Machine-learning estimates, not calculations

| Crystal | Method | Remark | Result |
|---|---|---|---|
| CuZn(110) deposited on MoN(0001) | ML-estimated r2SCAN+rVV10 | this method has passed no lab check, and failed one on pairs that react | ideal work of separation (W_sep) 2.4 J/m2 |
| AuCu3-type TmIn₃(100)/hexagonal TaS₂(0001) stack | ML-estimated r2SCAN+rVV10 | - | separation work 1.7 J/m2 |
| orthorhombic Cu₂SnTe₃(101)/trigonal CaI₂(0001) stack | ML-estimated r2SCAN+rVV10 | this method failed a lab check: work of separation | separation work 0.2 J/m2 |
| tetragonal TaMoN(001)/monoclinic Ir₄Si₅(001) stack | ML-estimated r2SCAN+rVV10 | - | separation work 1.9 J/m2 |
| P63/mmc Nb2AlC(0001) on Fm-3m CsH(100) | ML-estimated r2SCAN+rVV10 | this method failed a lab check: work of separation | separation work 1 J/m2 |
| monoclinic Cu₂SnS₃(010)/hexagonal ZnO(112̄0) stack | ML-estimated r2SCAN+rVV10 | - | separation work 0.7 J/m2 |
| tetragonal BaNb₄O₆(001)/bcc Cr(100) stack | ML-estimated r2SCAN+rVV10 | - | separation work 2.9 J/m2 |
| cubic RhSi(100)/bcc Ta(110) stack | ML-estimated r2SCAN+rVV10 | - | separation work 4.2 J/m2 |
| cubic Co₂MnSi(110)/cubic Mo₃Ga(110) stack | ML-estimated r2SCAN+rVV10 | - | separation work 4.5 J/m2 |
| P4/mmm TiAl(001) on Pmn21 Te2SO7(010) | ML-estimated r2SCAN+rVV10 | this method failed a lab check: work of separation | separation work 1.3 J/m2 |
| cubic AlAs(110)/tetragonal CuGaSe₂(101) stack | ML-estimated r2SCAN+rVV10 | - | separation work 0.7 J/m2 |
| orthorhombic SrSn(010)/cubic HfRu(111) stack | ML-estimated r2SCAN+rVV10 | - | separation work 2 J/m2 |
| cubic ScAs(100)/tetragonal AlGaAs₂(001) [zincblende (100)] stack | ML-estimated r2SCAN+rVV10 | this method failed a lab check: work of separation | separation work 1.3 J/m2 |
| stannite Cu₂CdGeTe₄(103)/rhombohedral Ba₃Nb₂O₈(011̄5) stack | ML-estimated r2SCAN+rVV10 | - | separation work 0.6 J/m2 |
| hcp Os(0001)/α-V₂C(111) stack | ML-estimated r2SCAN+rVV10 | - | separation work 5.2 J/m2 |
| cubic YPd₃(110)/tetragonal W₅Si₃(100) stack | ML-estimated r2SCAN+rVV10 | - | separation work 3.3 J/m2 |
| Pd(001) deposited on tetragonal zirconia-structured HfO₂(001) | ML-estimated r2SCAN+rVV10 | this method failed a lab check: a work of adhesion's change between two substrates | ideal work of separation (W_sep) 1.3 J/m2 |
| Sr(001) deposited on ReB₂(101̄0) | ML-estimated r2SCAN+rVV10 | this method has passed no lab check, and failed one on pairs that react | ideal work of separation (W_sep) 2.3 J/m2 |
| C2/m Pt3Si(10-1) on R-3 CaSnO3(10-14) | ML-estimated r2SCAN+rVV10 | this method failed a lab check: work of separation | separation work 1.8 J/m2 |
| R-3m HgIn(11-20) on Pbcn V2C(010) | ML-estimated r2SCAN+rVV10 | - | separation work 2.5 J/m2 |
| cubic TiRu(111)/cubic Si(111) stack | ML-estimated r2SCAN+rVV10 | this method failed a lab check: work of separation | separation work 4.5 J/m2 |
| hexagonal Hf(0001)/B2 TiTc(111) stack | ML-estimated r2SCAN+rVV10 | - | separation work 4.7 J/m2 |
| cubic CsAu(110)/orthorhombic MgB₄(101) stack | ML-estimated r2SCAN+rVV10 | - | separation work 1 J/m2 |
| pyrite CoS₂(100)/WC-type ZrTe(101̄0) stack | ML-estimated r2SCAN+rVV10 | - | separation work 0.7 J/m2 |